- glassy SiTaYOxNy (Si:Ta:Y = 41:36:23, O:N = 62:38): ML-HSE (remark: a learned potential made the glass) predicted gap with tail states 3.59 eV
- YZn contact to GaN (000-1): ML-r2SCAN with HSE06 band edges (remark: this method failed a lab check) electron barrier 0.60 eV
- ZrTi2Zn2NiAu3 [I4mm]: ML-r²SCAN predicted band gap 0.00 eV
- Ba2Mg3Rh2 [C2/m]: ML-r²SCAN shear modulus 18.7 GPa
- BaLiThZrF11 [I4/m]: ML-r²SCAN mean electron mass 36 electron masses
- CuAu (101)–La2O3 (0001) interface: ML-r2SCAN+rVV10 with HSE06 band edges electron barrier 2.65 eV
- amorphous ZrO2 on Si3Ge: ML-r2SCAN with hybrid band edges (remark: a learned potential made the glass; this method failed a lab check) electron barrier 1.32 eV
- glassy Lu0.54Si0.36La0.1O1.68: ML-r2SCAN+rVV10 (remark: a learned potential made the glass) density 6.58 g/cm³
- La4Y3CaTe8 [R-3m]: ML-r2SCAN+rVV10 plasma frequency 4.24 eV
- NaRuGe2P [I4mm]: ML-r²SCAN shear modulus 32.4 GPa
- La3Pd2Ge3 [P3121], (10-12) facet: ML-RPBE adsorption energy of N by RPBE -0.82 eV
- NdHoSiO4Te [Pbcm]: ML-r2SCAN, quasi-harmonic to first order mean linear thermal expansion at 300 K by r2SCAN 9.8 10⁻⁶/K
- GaSb/Hg0.4375Cd0.1875Mg0.375Se on InP(001): ML-HSE06 + SOC (remark: this method failed a lab check) electron barrier from the first layer into the second -0.96 eV
- junction between Hg0.125Cd0.3125Mg0.5625S0.75Te0.25 and InP0.8125As0.1875 on a (001) AlSb substrate: ML-HSE06 + SOC (remark: this method failed a lab check) hole barrier from the first layer into the second -0.61 eV
- SrHf2O4 [Pbcm], hydrogen in an interstitial position, Δμ at the growth limit of lowest defect ΔH_f: ML-r2SCAN with HSE06 band edges (remark: further charges may be stable) formation energy with Fermi level in mid gap 0.96 eV
- Mn [Im-3m], Y in dilute solid solution: ML-r²SCAN heat of solution from its element 1.35 eV
- glassy Ge45Se13Te42: ML-r2SCAN+D3 (remark: a learned potential made the glass) formation energy 0.01 eV/atom
- GdSbCl6 [R3]: ML-HSE predicted band gap 4.29 eV
- P-3m1 Cs2PtC2 (10-10)/P4/nmm LaOBr (001) interface, lattice match 2: ML-r2SCAN+rVV10 (remark: this method failed a lab check) work of separation 0.16 J/m²
- CaTiO3 [R-3], calcium diffusing interstitially, ion charge: 2, path: the easiest: ML-r2SCAN on a learned potential's paths migration barrier 1.14 eV
- CsHgAlSe3 [P21/c], (100) facet: ML-r²SCAN surface energy 0.13 J/m²
- Na4DyAl3Te8 [R-3m], 300 K: ML-r2SCAN+rVV10 isotopically pure lattice thermal conductivity 1.14 W/(m K)
- Hf [P6/mmm], dilute Ba solute: ML-r²SCAN heat of solution from its element 3.09 eV
- ZnSc2SnP4 [I-42m], zinc antisite on the scandium site: ML-r2SCAN with HSE06 band edges (remark: further charges may be stable) transition level above valence band (0/-1) 0.27 eV
- YAl12 [P63/m], (0001) facet: an ML model of the study of adsorption in HSE06+D4 (starting from r2SCAN's structures) adsorption energy of N by HSE06+D4 -1.47 eV
- ScPdAuGa [F-43m], Pd_Au–Au_Pd double antisite, charge: 0: ML-r²SCAN energy to exchange two nearby atoms 0.13 eV
- AgPS [Pnma], substitutional arsenic impurity at the sulfur site: ML-HSE (remark: further charges may be stable) transition level above valence band (+1/0) 0.09 eV
- glassy GaScOxNy (Ga:Sc = 83:17, O:N = 94:6): ML-r²SCAN (remark: a learned potential made the glass) formation energy -2.36 eV/atom
- Si2Te3 [P-31m]: ML-r2SCAN, from the Fermi surface mean plasma frequency 2.89 eV
- P63/mmc TaS2 (0001)/Pnma SrHfO3 (001) interface: ML-r2SCAN+rVV10 (remark: this method failed a lab check) work of separation 0.55 J/m²
- RbSmSe4 [P4/nbm]: ML-r2SCAN+rVV10 energy of formation -1.39 eV per atom
- Hg0.25Zn0.75S0.1875Se0.8125/GaAs0.8125P0.1875 on GaAs(001): ML-HSE06 + SOC (remark: this method failed a lab check) electron barrier from the first layer into the second 0.48 eV